Approximate values from a learned model for known or invented materials:

AlSr15TlSi7O32 (Cm) / ML-r2SCAN+U / Young's modulus: 126 GPa
RuFeY2C2 (I4mm) / ML-r2SCAN / permittivity at 633 nm (ε1): 2.6
AlNi3 (Pm-3m) / ML-r2SCAN / interband ε2 (1.25 eV): 51.8
Sr(111) on Pd2Si(11−21) (Fe2P structure) / ML-r2SCAN+rVV10 (remark: this method failed a lab check) / work of adhesion (at most twice the metal's surface energy): 0.86 J/m²
B35 CoSn(0001) with a tetragonal MgF2(101) overlayer / ML-r2SCAN+rVV10 / shortest distance across: 2.25 Å
GaMnCuSe3 (P21212) / ML-HSE06 / birefringence: 0.039
BiVTaO6 (P42nm), at 300 K / ML-r2SCAN+U / tunnelling percent of conductivity: 16.7
CdRb6As4P2 (P63/mmc) / ML-r2SCAN with spin–orbit coupling / r2SCAN gap with the coupling: 0.66 eV
RaScAuO6 (P312) / ML-r2SCAN shifted to the HSE06 gap / refractive index at 589 nm: 2.33
Na3RbLi2Sb2 (Pm) / ML-r2SCAN+rVV10 / estimated least direct gap with spin-orbit coupling: 1.00 eV
InBiBa2S5 (Imm2), at 300 K / ML-r2SCAN / tunnelling percent of conductivity: 13.4
CsBiCuCl6 (C2) / ML-r2SCAN+rVV10 shifted to the HSE06 gap / efficiency of an ideal solar cell 0.5 μm thick by direct absorption: 3.8 %